Estimates, from a fitted model

# ML-estimated fusion temperature [kelvin]; ML-estimated Debye temperature Θ_D [K]; ML-estimated rigidity modulus [gigapascals]
K2La4S7 | 1700 250 22.9
Zr2Sn | 2200 330 64
P2Nb | 1900 600 118
GdSi2Pd3 | 1700 290 51
Sr2GdGaSe5 | 1400 220 23.2
TaTe3 | 1400 170 21.4
Na3PrCl6 | 840 230 10.9
VCu(AsS3)2 | 820 230 14.6
Na2BrCl | 1000 260 13.0
Mn2Cu4Ge3SeS8 | 1100 290 26.8
K3TbF6 | 1300 290 16.6
AlV8 | 1800 430 59
Rb12LaNd3Br24 | 960 130 6.3
HoS0.96O0.04 | 2500 270 53
Tm26Ru8Sn9 | 1600 210 39.1
Co0.95Si0.05 | 1500 450 79
Cd3Cl7 | 800 180 9.8
Br6Li3Mo2N3 | 630 160 7.9
Sn0.85Ce0.15O2 | 1900 500 84
Nb1.1925Zr3.5775Ge4 | 2200 400 87
IrS3 | 1400 390 86
K3Ce3V3Sb10 | 1200 170 17.3
orthorhombic Li7Ni2 (Cmmm) | 620 310 10.4
CdSn2RhF9 | 870 260 22.1
cubic Cs3SmF6 (Fm-3m) | 1200 180 11.1
V4Zn3 (Cmcm) | 1400 430 70
Bi2P3S9 | 870 210 15.0
monoclinic Sc2SO6 (C2/c) | 1700 530 52
LaTlS6P2 | 1100 210 15.0
hexagonal Ga5Mo (P6322) | 950 270 56
SiNiI6 | 570 120 6.9
Pt3I | 1300 140 24.1